orthorhombic P8PdSr6W [Immm, orthorhombic] by ML-DFT-r2SCAN => shear modulus 32 GPa
MnIn2P2W [Pnma] by ML-DFT-r2SCAN => shear modulus 44 GPa
monoclinic BaCa2LaPd4 [P2, monoclinic] by ML-DFT-r2SCAN => shear modulus 19 GPa
cubic Cd3O6Te [Ia-3, cubic] by ML-r2SCAN+U => shear modulus 45 GPa